According to ML-HSE06 hybrid DFT, the (100) surface of La4N2S3 (space group C2/c) (from the bulk band edges) has a valence band maximum below the vacuum level of 5.4 eV. At the ML-r2SCAN meta-GGA level, IrAgNi₈Zn₂ (space group F-43m) shows a plasma energy of 3.9 eV. At the ML-PBEsol+U level, BeZn₃Si₂O₈ (space group C2) (remark: without LO-TO splitting) shows a top zone-centre optical mode of 982 cm-1. According to ML-HSE06 + SOC, InGaAs (In fraction 0.5625)/In₀.₈₇₅Ga₀.₁₂₅As₀.₄₃₇₅P₀.₅₆₂₅ grown on InP(001) (remark: this method failed a lab check) has a conduction band offset (In₀.₈₇₅Ga₀.₁₂₅As₀.₄₃₇₅P₀.₅₆₂₅ relative to In₀.₅₆₂₅Ga₀.₄₃₇₅As) of 0.1 eV. At the ML-r2SCAN meta-GGA level, Be₂FrAs₃O₁₀ (space group C2/c) (remark: without LO-TO splitting) shows a top zone-centre optical mode of 1045 cm-1. According to ML-r2SCAN meta-GGA, Sc₇Ca₄BaSi₈ (space group P4) has an average linear thermal expansion coefficient at 300 K of 11 ×10⁻⁶ K⁻¹. According to ML-r2SCAN meta-GGA, a dilute Cu impurity in Zr (space group P6₃/mmc) has a solution energy relative to the elemental solute of 0.6 eV. At the ML-r2SCAN meta-GGA level, GaEuRb₂Si₄O₁₂ (space group P4₂/m) shows an electron effective mass of 37 mₑ. According to ML-r²SCAN+rVV10, the (101) surface of Na2Li4Cd3Sb4 (space group Pnma) (from the bulk band edges) has a valence band maximum below the vacuum level of 3.5 eV. According to ML-r2SCAN meta-GGA, Y₂CaBaF₁₀ (space group Cc) has a r2SCAN high-frequency relative permittivity of 2.4. At the ML-HSE06 hybrid DFT level, Be₃Lu₄O₉ (space group P2₁/c) shows an electronic dielectric constant of 3.5. At the ML-r²SCAN+rVV10 with HSE06 band edges level, a film of NbN(10-10) (P-6m2) on YTaO₄(010) (P2/c), coincidence cell 2 (remark: this method failed a lab check) shows an n-SBH of 2.2 eV. At the ML-r2SCAN meta-GGA level, InCo₂V₂Sb (space group I-42d) (absolute temperature 300 K) shows an isotope-pure lattice thermal conductivity (LTC) of 13 W/mK. According to ML-HSE06 + SOC, InGaN (In fraction 0.125)/AlGaN (Al fraction 0.75) grown on GaN(10−10) (remark: this method failed a lab check) has a conduction band offset (Al₀.₇₅Ga₀.₂₅N relative to In₀.₁₂₅Ga₀.₈₇₅N) of 1.1 eV. At the ML-BEEF-vdW, on RPBE's structures level, the (101) surface plane of Ir₂Ba₃O₇ (space group I4/mmm) shows an adsorption energy ΔE_ads of CO calculated with the BEEF-vdW functional of -2.0 eV. According to ML-HSE06 hybrid DFT, the F_O defect in Al₂Se₃O₁₀ (space group P2₁/c) (remark: further charges may be stable) has a (0/+) charge transition level above the VBM of 2.5 eV. According to ML-r²SCAN+rVV10, amorphous Si65Li29B6 oxide (remark: a learned potential made the glass) has an elastic modulus of 63 GPa. At the ML-r²SCAN+rVV10 level, Zr₀.₈₉Si₀.₁₁O₂ glass (remark: a learned potential made the glass) shows a density ρ of 5.2 g/cc. At the ML-HSE06 + SOC level, In₀.₃₁₂₅Al₀.₆₈₇₅As₀.₃₁₂₅P₀.₃₇₅Sb₀.₃₁₂₅/Al₀.₁₂₅Ga₀.₈₇₅As₀.₈₇₅Sb₀.₁₂₅ grown on InAs(001) (remark: this method failed a lab check) shows a valence band offset (In₀.₃₁₂₅Al₀.₆₈₇₅As₀.₃₁₂₅P₀.₃₇₅Sb₀.₃₁₂₅ relative to Al₀.₁₂₅Ga₀.₈₇₅As₀.₈₇₅Sb₀.₁₂₅) of -0.3 eV. At the ML-r2SCAN meta-GGA level, the (100) surface plane of WMnMg₂O₆ (space group P-1) shows a valence band maximum below the vacuum level of 4.2 eV. According to ML-r²SCAN+rVV10, the Cd(0001)/KBr(001) (rock salt type) interface (remark: this method failed a lab check) has an ideal work of separation of 0.3 J m-2. According to ML-r2SCAN meta-GGA, the (11-21) surface plane of Sr₂SiO₄ (space group P-3m1) has an E_surf of 0.9 J m-2. According to ML-r²SCAN+U, MoSb₄O₁₂ (space group I4/mmm) has an effective mass of holes of 6 mₑ. At the ML-RPBE level, the (010) surface plane of LaVNiBRu₂ (space group Pca2₁) shows a chlorine adsorption energy calculated with the RPBE functional of -2.4 eV.